Machine-learning estimates, not calculations

{"formula": "monoclinic HfO2", "sg": "P21/c", "case": "P_O substitutional defect immediately neighbouring La substituting for Hf", "xc": "ML-predicted HSE06", "binding energy when E_F lies at the conduction band's bottom [eV]": -0.11}
{"formula": "β-Ga2O3", "case": "Sn on Ga's site next to interstitial Fe", "xc": "surrogate HSE06", "remark": "shallow levels aren't counted", "thermodynamic +2/+1 level above the valence band [eV]": 3.25}
{"formula": "HfZrO4", "sg": "Pc", "case": "one F atom in place of a host O atom directly beside the Ca-on-Zr substitution, an ordered alloy", "xc": "estimated HSE06", "fixed-charge binding energy (q = +1) [eV]": 0.53}
{"formula": "tetragonal rutile SnO2", "case": "Sc_Sn-Sn_O complex", "xc": "ML-estimated HSE06", "charge-conserving binding energy for Sc_Sn(-1) + Sn_O(+4) → Sc_Sn–Sn_O(+3) [eV]": 2.91}
{"formula": "hcp Co", "case": "Lu_Co–V_Co pair", "xc": "estimated r2SCAN", "migration enthalpy [eV]": 1.23}
{"formula": "SnO", "case": "Ge_int in charge state -2, tetragonal", "xc": "surrogate HSE06", "hopping barrier for long-range diffusion [eV]": 0.9}
{"formula": "hafnon, HfSiO4", "case": "nearest-neighbour configuration of one Sr atom in place of a host Si atom and a single Zr atom replacing Si", "xc": "surrogate HSE06", "equilibrium binding energy at the conduction band's bottom [eV]": -0.78}
{"formula": "h-BN", "sg": "P63/mmc", "case": "substitutional scandium on the boron sublattice next to tantalum replacing a boron atom", "xc": "ML-HSE06", "remark": "shallow levels aren't counted", "0/-1 thermodynamic level below the CBM [eV]": 0.9}
{"formula": "m-ZrO2", "case": "Li_Zr-V_O pair", "xc": "ML-estimated HSE06", "remark": "shallow levels aren't counted", "ε(-1/-2) referenced to the valence band edge [eV]": 4.64}
{"formula": "zinc-blende InP", "sg": "F-43m", "case": "Cd substituting for In next to a Cu atom occupying an In site", "xc": "ML-predicted HSE06", "complex binding energy with E_F at mid-gap [eV]": -0.33}
{"formula": "periclase (MgO)", "case": "vacant oxygen site next to interstitial copper", "xc": "ML-predicted HSE06", "Fermi-level-dependent binding energy at the valence band's top [eV]": -1.72}
{"formula": "ZnTe", "case": "interstitial Mn with charge +1, zinc-blende", "xc": "ML-predicted r2SCAN", "migration barrier [eV]": 0.46}
{"formula": "wurtzite ZnO", "case": "Pt_i^+2", "xc": "surrogate r2SCAN", "diffusion barrier [eV]": 1.23}
{"formula": "diamond cubic Si", "case": "complex of a calcium atom occupying a silicon site and a potassium atom at an interstitial site", "xc": "ML-predicted HSE06", "neutral binding energy [eV]": 1.37}
{"formula": "theta-Al2O3", "case": "complex of substitutional Si on the O site and Nb occupying one Al site at nearest-neighbour separation", "xc": "surrogate HSE06", "binding energy at E_F = the valence band's top [eV]": -2.23}
{"formula": "CaF2", "case": "Ga atom at an interstitial site with charge +1, fluorite-type", "xc": "surrogate r2SCAN", "kinetic barrier to long-range diffusion [eV]": 1.15}
{"formula": "zinc-blende ZnS", "case": "Ag on Zn's site next to Sr on Zn's site", "xc": "ML-estimated HSE06", "remark": "shallow levels aren't counted", "transition level above valence band (0/-1) [eV]": 0.67}
{"formula": "C-type Y2O3", "case": "empty O lattice site immediately neighbouring a single Ni interstitial", "xc": "ML-estimated HSE06", "remark": "shallow levels aren't counted", "ε(0/-1) above the valence band maximum [eV]": 5.15}
{"formula": "ZrSiO4", "sg": "I41/amd", "case": "mobile interstitial C with charge -2, zircon-type", "xc": "estimated r2SCAN", "migration barrier [eV]": 1.23}
{"formula": "zinc-blende GaAs", "sg": "F-43m", "case": "Ba at a site normally held by Ga as a nearest neighbour of C substituting for As", "xc": "estimated HSE06", "fixed-charge binding energy for Ba_Ga(0) + C_As(-1) → Ba_Ga–C_As(-1) [eV]": 0.57}
{"formula": "GaSb", "sg": "F-43m", "case": "interstitially diffusing Ta, q = 0, zinc-blende", "xc": "ML-r2SCAN", "energy barrier for diffusion (excluding formation) [eV]": 1.48}
{"formula": "β-Si3N4", "case": "1NN complex of Se substituting for N with P occupying one Si site", "xc": "ML-estimated HSE06", "pair binding energy (P_Si(-1) + Se_N(-1) → P_Si–Se_N(-2)) [eV]": 2.44}
{"formula": "La2O3", "sg": "P-3m1", "case": "Zr migration by the interstitial mechanism, hexagonal, charge +4", "xc": "ML-estimated r2SCAN", "kinetic barrier to long-range diffusion [eV]": 1.68}
{"formula": "diamond", "case": "Y substituting for C next to interstitial Cl", "xc": "ML-HSE06", "remark": "shallow levels aren't counted", "ε(+1/0) − E_V [eV]": 1.84}